Zr(10-10) contact to 1L GaSe; ML-r²SCAN+rVV10 with HSE06 band edges (remark: this method failed a lab check); n-type SBH 1.77 eV
CoSi2(111) contact to 1L MoSe2; ML-r²SCAN+rVV10 with HSE06 band edges (remark: this method failed a lab check); n-type SBH 1.23 eV
TiS2 contact to 1L phosphorene; ML-r²SCAN+rVV10 with HSE06 band edges (remark: this method failed a lab check); n-type SBH 1.31 eV
Fe(110) contact to 1L antimonene; ML-r²SCAN+rVV10 with HSE06 band edges (remark: this method failed a lab check); n-type SBH 0.81 eV
TiS2 contact to 1L α-In2Se3 (octahedral In down); ML-r²SCAN+rVV10 with HSE06 band edges (remark: this method failed a lab check); n-type SBH 0.47 eV
Rh(110) contact to 1L WSSe (Se side down); ML-r²SCAN+rVV10 with HSE06 band edges (remark: this method failed a lab check); n-type SBH 1.08 eV
NiAl(110) contact to 1L MoS2; ML-r²SCAN+rVV10 with HSE06 band edges (remark: this method failed a lab check); n-type SBH 0.61 eV
ZrSiTe contact to 1L ZrSe2; ML-r²SCAN+rVV10 with HSE06 band edges (remark: this method failed a lab check); n-type SBH 0.28 eV
Ru(11-20) contact to 1L SnS; ML-r²SCAN+rVV10 with HSE06 band edges (remark: this method failed a lab check); n-type SBH 0.65 eV
Al(111) contact to 1L phosphorene; ML-r²SCAN+rVV10 with HSE06 band edges (remark: this method failed a lab check); n-type SBH 0.41 eV
Ga(010) contact to 1L WSi2N4; ML-r²SCAN+rVV10 with HSE06 band edges (remark: this method failed a lab check); n-type SBH 1.43 eV
RuAl(110) contact to 1L WSSe (S side down); ML-r²SCAN+rVV10 with HSE06 band edges (remark: this method failed a lab check); n-type SBH 0.70 eV
Zn(10-10) contact to 1L Sb2Te3; ML-r²SCAN+rVV10 with HSE06 band edges (remark: this method failed a lab check); n-type SBH -0.15 eV
monolayer α-In2Se3 (octahedral In down) on Mg(0001); ML-r²SCAN+rVV10 with HSE06 band edges (remark: this method failed a lab check); n-type SBH -0.30 eV
VN(100) contact to 1L GaTe; ML-r²SCAN+rVV10 with HSE06 band edges (remark: this method failed a lab check); n-type SBH 0.41 eV
AuIn2(111) contact to 1L HfSe2; ML-r²SCAN+rVV10 with HSE06 band edges (remark: this method failed a lab check); n-type SBH 0.21 eV